Rough figures, taken from calculations and perturbed at random

According to approximate r2SCAN, the Zn_Ti-V_Ti pair in Ti (hcp) has an activation energy for migration (within the (0 0 1) plane) of 0.61 eV. According to approximate r2SCAN, diffusing Ga interstitials, q = +3 in Y3Al5O12 (garnet) has an energy barrier for diffusion (excluding formation) (in all three dimensions) of 0.83 eV. At the approximate r2SCAN level, Ag migration by the interstitial mechanism in Si2N2O (Cmc21) (orthorhombic, charge +1) shows an activation energy for migration (along [0 0 1]) of 0.77 eV. At the approximate r2SCAN level, interstitially diffusing Ca [+2] in Y2O3 (bixbyite) shows a kinetic barrier to long-range diffusion (in all three dimensions) of 1.57 eV. According to approximate r2SCAN, vacancy-mediated magnesium diffusion in NiSi2 (Fm-3m) (fluorite-type, on Ni's site, paired with a vacancy of Ni) (remark: In r2SCAN the search met a form with two or more host atoms on other elements' sites, 2.6 eV under the path's top; The r2SCAN search in 96 sites also met a path whose top is at only about 3.5 eV) has a kinetic barrier to long-range diffusion (in all three dimensions) of 3.98 eV. According to approximate r2SCAN, Br_i^+1 in BeO (wurtzite) has a long-range migration barrier (within the (0 0 1) plane) of 2.04 eV. According to approximate r2SCAN, Ge migration by the vacancy mechanism in Pt (Fm-3m) (fcc, on Pt's site, paired with a vacancy of Pt) has a migration barrier (in all three dimensions) of 1.01 eV. According to approximate HSE06, migration of interstitial La in TiO2 (P42/mnm) (rutile, charge +3) (remark: The r2SCAN search in the smaller supercell gave a path whose top lies 0.3 eV above this path's highest saddle in that same cell; r2SCAN's barrier changed by -0.38 eV from the smaller supercell to the larger, so it may not be converged in the cell's size; In r2SCAN a form with the displaced host atom further from the guest, or the host further rearranged, lies up to 0.7 eV below the lowest compact form) has an energy barrier for diffusion (excluding formation) (in all three dimensions) of 1.53 eV. According to approximate r2SCAN, N(i) in the -3 charge state in YF3 (Pnma) (orthorhombic) (remark: r2SCAN's barrier changed by +0.31 eV from the smaller supercell to the larger, so it may not be converged in the cell's size) has a migration barrier (along [0 0 1]) of 1.38 eV. At the approximate HSE06 level, Au_i(+1) in WS2 (P63/mmc) (bulk 2H) (remark: r2SCAN's barrier changed by -0.10 eV from the smaller supercell to the larger, so it may not be converged in the cell's size) shows a migration barrier (within the (0 0 1) plane) of 0.98 eV. At the approximate r2SCAN level, La(i)^+3 in zinc-blende CdTe (remark: The lowest form's or the saddle's largest moves, in the smaller cell and then in HSE06, add up to over 0.8 Å, so HSE06's value is less sure) shows a long-range migration barrier (in all three dimensions) of 1.44 eV. According to approximate r2SCAN, Na atom at an interstitial site in charge state +1 in Ga2O3 (β-phase) has a long-range migration barrier (along [0 1 0]) of 0.37 eV.